Surrogate-model predictions

{"formula": "Ga(001) deposited on Nb3Te(100)", "xc": "ML-r2SCAN+rVV10", "work of separation [J/m²]": 3.01}
{"formula": "RhTe(10-11) deposited on PbTe(111)", "xc": "ML-r2SCAN+rVV10", "remark": "this method failed a lab check: work of separation", "work of separation [J/m²]": 0.44}
{"formula": "P-6m2 WC(11-20) on Pnma Sr2Ge(100)", "xc": "ML-r2SCAN+rVV10", "remark": "this method failed a lab check: work of separation", "work of separation [J/m²]": 2}
{"formula": "Ti8C5(01-12) deposited on CuCrO2(1-102)", "xc": "ML-r2SCAN+rVV10", "remark": "this method failed a lab check: work of separation", "work of separation [J/m²]": 2.59}
{"formula": "PtIn2(110) deposited on NbTe2(20-1)", "xc": "ML-r2SCAN+rVV10", "work of separation [J/m²]": 0.83}
{"formula": "V6C5(0001) deposited on Cu(100)", "xc": "ML-r2SCAN+rVV10", "work of separation [J/m²]": 4.02}
{"formula": "LuPd(110) deposited on Tl2PtCl6(100)", "xc": "ML-r2SCAN+rVV10", "remark": "this method failed a lab check: work of separation", "work of separation [J/m²]": 1.51}
{"formula": "HoMg(110) deposited on In(001)", "xc": "ML-r2SCAN+rVV10", "work of separation [J/m²]": 1.98}
{"formula": "I4/mcm Hf2Ge(112) on P63/mmc Ho(0001)", "xc": "ML-r2SCAN+rVV10", "work of separation [J/m²]": 3.07}
{"formula": "CaS(100) deposited on ZnAs2(100)", "xc": "ML-r2SCAN+rVV10", "work of separation [J/m²]": 0.39}
{"formula": "Pm-3m ZrRu(110) on F-43m ZnS(110)", "xc": "ML-r2SCAN+rVV10", "remark": "this method failed a lab check: work of separation", "work of separation [J/m²]": 2.29}
{"formula": "TiAl3(001) deposited on Co2MnGa(100)", "xc": "ML-r2SCAN+rVV10", "work of separation [J/m²]": 5.37}
{"formula": "YCu5(10-10) deposited on hexagonal Co(10-10)", "xc": "ML-r2SCAN+rVV10", "work of separation [J/m²]": 3.63}
{"formula": "Be(0001) deposited on Pd16S7(110)", "xc": "ML-r2SCAN+rVV10", "work of separation [J/m²]": 2.98}
{"formula": "Ni2Si(101) deposited on YGa2(10-11)", "xc": "ML-r2SCAN+rVV10", "work of separation [J/m²]": 2.94}
{"formula": "I4/mmm MoSi2(001) on C2/m Sc2Si2O7(010)", "xc": "ML-r2SCAN+rVV10", "remark": "this method failed a lab check: work of separation", "work of separation [J/m²]": 1.68}
{"formula": "B2O3(01-11) deposited on NaI(100)", "xc": "ML-r2SCAN+rVV10", "work of separation [J/m²]": 0.3}
{"formula": "CuAl(11-2) deposited on hexagonal C(0001)", "xc": "ML-r2SCAN+rVV10", "work of separation [J/m²]": 0.42}
{"formula": "Cd(0001) on RuO2(100) (rutile structure)", "xc": "ML-r2SCAN+rVV10", "remark": "this method has passed no lab check, and failed one on pairs that react", "work of separation [J/m²]": 1.14}
{"formula": "Hf(10-11) deposited on NiSb(10-11)", "xc": "ML-r2SCAN+rVV10", "work of separation [J/m²]": 3.76}
{"formula": "I-42d CdSnAs2(100) on Fd-3m CoCr2O4(100)", "xc": "ML-r2SCAN+rVV10", "work of separation [J/m²]": 1.43}
{"formula": "NiSi(001) deposited on WS2(0001)", "xc": "ML-r2SCAN+rVV10", "remark": "this method failed a lab check: work of separation", "work of separation [J/m²]": 0.56}
{"formula": "RuAl(110)/Ti2N(101) interface", "xc": "ML-r2SCAN+rVV10", "remark": "this method has passed no lab check, and failed one on pairs that react", "work of separation [J/m²]": 3.62}
{"formula": "HfGe2(010) deposited on Pt2B(0001)", "xc": "ML-r2SCAN+rVV10", "work of separation [J/m²]": 3.76}